Rough figures, taken from calculations and perturbed at random

With approximate HSE06, we obtain for a vacancy of Al next to interstitial H in rhombohedral LaAlO3 in R-3c (remark: at or just beyond a band edge in HSE06) a transition level above valence band (-2/-4) of 5.35 eV.
With approximate HSE06, we obtain for the F_Te-v_Cd associate in zinc blende CdTe a binding energy (positive if they attract) (between neutral defects) of 1.6 eV.
With approximate r2SCAN, we obtain for C migration by the interstitial mechanism in ZnTe in F-43m (zinc-blende, charge -2) a migration barrier (in all three dimensions) of 0.64 eV.
Calculations on the Mg_Si-K_i associate in α-quartz SiO2 in P3_221 with approximate HSE06 yield a binding energy (positive if they attract) (Mg_Si(-1) + K_i(+1) → Mg_Si–K_i(0)) of 1.86 eV.
Calculations on the C_O-Si_Hf associate in ZrHfO4 in Pc (an ordered alloy) with approximate HSE06 yield a binding energy (positive if they attract) (C_O(-2) + Si_Hf(0) → C_O–Si_Hf(-2)) of 1.15 eV.
Calculations on the S_O-Zr_Hf associate in monoclinic HfO2 with approximate HSE06 yield a transition level above valence band (0/-1) of 4.99 eV.
Calculations on Hf on Al's site next to La on Al's site in α-Al2O3 in R-3c with approximate HSE06 yield a binding energy (positive if they attract) (between neutral defects) of 0.27 eV.
With approximate HSE06, we obtain for La on Zr's site next to a vacancy of O in monoclinic ZrO2 in P21/c a binding energy (positive if they attract) (La_Zr(0) + v_O(+2) → La_Zr–v_O(+2)) of 0.08 eV.
Calculations on Ge on Al's site next to a vacancy of N in wurtzite AlN in P63mc with approximate HSE06 (remark: Ge_Al–v_N(+4) may not be converged; at or just beyond a band edge in HSE06) yield a transition level above valence band (+4/+3) of 0.26 eV.
Calculations on interstitial Pd (Pd_i) diffusion in WS2 in P6_3/mmc (bulk 2H, q = 0) with approximate HSE06 yield a migration barrier (within the (0 0 1) plane) of 0.33 eV.
Calculations on the Mg_Ti-Y_Ti associate in anatase (TiO2) with approximate HSE06 (remark: the host may rearrange around Mg_Ti–Y_Ti(+1); a lower state of Mg_Ti–Y_Ti(+1) may be missing; the host may rearrange around Mg_Ti–Y_Ti(0)) yield a transition level above valence band (+1/0) of 0.84 eV.
With approximate HSE06, we obtain for Cl migration by the interstitial mechanism in GeO2 in P3121 (α-quartz, charge -1) a migration barrier (along [0 0 1]) of 0.18 eV.
Calculations on a vacancy of S next to interstitial H in 2H-MoS2 in P63/mmc with approximate HSE06 yield a transition level above valence band (0/-1) of 0.75 eV.
With approximate HSE06, we obtain for the Ga_Si-P_Si associate in 4H-SiC in P6_3mc a binding energy (positive if they attract) (Ga_Si(-1) + P_Si(+1) → Ga_Si–P_Si(0)) of 0.92 eV.
With approximate HSE06, we obtain for the N_O-v_O associate in bixbyite In2O3 (remark: the host may rearrange around N_O–v_O(+6); N_O–v_O(+6) may not be converged) a binding energy (positive if they attract) (N_O(+4) + v_O(+2) → N_O–v_O(+6)) of -2.43 eV.
Calculations on migration of the F_N–v_N pair in TiN in Fm-3m (rock-salt) with approximate r2SCAN yield a migration barrier (in all three dimensions) of 2.73 eV.
With approximate HSE06, we obtain for N on Si's site next to S on Si's site in diamond cubic Si in Fd-3m a transition level above valence band (+1/0) of 0.85 eV.
With approximate HSE06, we obtain for the B_C-P_C associate in C in Fd-3m a binding energy (positive if they attract) (B_C(-1) + P_C(+1) → B_C–P_C(0)) of 0.92 eV.
With approximate HSE06, we obtain for the Mn_Ga-Zn_Ga associate in wurtzite GaN a binding energy (positive if they attract) (Mn_Ga(0) + Zn_Ga(-1) → Mn_Ga–Zn_Ga(-1)) of -0.18 eV.
Calculations on the La_Hf-Ti_Hf associate in zircon-type HfSiO4 with approximate HSE06 yield a transition level above valence band (0/-1) of 0.9 eV.
With approximate HSE06, we obtain for the P_Si-O_i associate in β-Si3N4 a transition level below conduction band (+1/0) of 4.69 eV.
With approximate r2SCAN, we obtain for interstitial Si (Si_i) diffusion in ZnO in P6_3mc (wurtzite, q = +4) a migration barrier (within the (0 0 1) plane) of 2.48 eV.
With approximate HSE06, we obtain for the Sn_In-v_P associate in zinc blende InP a binding energy (positive if they attract) (Fermi level at the valence band's top) of -0.48 eV.
With approximate r2SCAN, we obtain for Nb migration by the vacancy mechanism in NiSi2 in Fm-3m (fluorite-type, on Ni's site, paired with a vacancy of Ni) (remark: The r2SCAN search in 96 sites also met a path whose top is at only about 2.6 eV) a migration barrier (in all three dimensions) of 3.48 eV.